{"formula": "amorphous Te0.42Ge0.41Si0.1Se0.07", "xc": "ML-r2SCAN+rVV10", "remark": "a learned potential made the glass", "elastic modulus (E) [GPa]": 29.3}
{"formula": "Nb3Mg on amorphous ZrO2", "xc": "ML-DFT-r2SCAN", "remark": "a learned potential made the glass", "unrelaxed work of separation [J/m2]": 2.43}
{"formula": "LiIn5Hf2(BO3)8", "sg": "P63/m", "case": "neutral V_O, O-rich", "xc": "ML-DFT-r2SCAN", "formation enthalpy [eV]": 5.55}
{"formula": "RbLiAgSbS4", "sg": "I-4", "xc": "ML-r2SCAN+rVV10", "shear modulus of elasticity [GPa]": 13.2}
{"formula": "Pd3YSb8", "sg": "R-3", "xc": "ML-DFT-r2SCAN", "shear modulus of elasticity [GPa]": 32.6}
{"formula": "Hg3Be2", "sg": "P-3m1", "case": "(10-13) surface", "xc": "ML-DFT-r2SCAN", "work function [eV]": 4.36}
{"formula": "Gd2WO6", "sg": "Pmn21", "case": "O_i", "xc": "ML-r2SCAN with HSE06 band edges", "remark": "further charges may be stable", "acceptor ionization energy (-/0) [eV]": 2.24}
{"formula": "ordered Ga0.75Al0.25P", "sg": "I-42m", "case": "at 300 K", "xc": "ML-DFT-r2SCAN", "isotopically pure κph [W/(m·K)]": 58}
{"formula": "Sr5Ca2Cu", "sg": "P-3m1", "xc": "ML-DFT-r2SCAN", "bulk resistivity at room temperature [uOhm cm]": 31.7}
{"formula": "Pd(100)–1L BiOBr interface", "xc": "ML-r2SCAN+rVV10 with HSE06 band edges", "remark": "this method failed a lab check", "electron injection barrier [eV]": -0.23}
{"formula": "P2O4", "sg": "P21/c", "case": "(21-2) surface plane", "xc": "ML-r2SCAN+rVV10", "specific surface energy [J/m2]": 0.22}
{"formula": "HfNi2Si2/Si(111) Schottky junction", "xc": "ML-r2SCAN with HSE06 band edges", "remark": "this method failed a lab check", "electron injection barrier [eV]": 0.52}
{"formula": "Ba2MoP4Ru2W", "sg": "I-4m2", "xc": "ML-DFT-r2SCAN", "estimated electronic band gap [eV]": 0.00}
{"formula": "AlAs0.375P0.625/In0.125Ga0.875As on InP(001)", "xc": "ML-HSE06+SOC", "remark": "this method failed a lab check", "CBO (In0.125Ga0.875As − AlAs0.375P0.625) [eV]": -0.22}
{"formula": "AlInCoBO6", "sg": "C2", "xc": "ML-r2SCAN, quasi-harmonic to first order", "αV/3 at room temperature (r2SCAN) [×10⁻⁶ K⁻¹]": 5.3}
{"formula": "BaCaSi2Ge2Se10", "sg": "Cmcm", "case": "Ca and Si on each other's sites, charge: 0", "xc": "ML-DFT-r2SCAN", "site-exchange energy for two neighboring atoms [eV]": 2.61}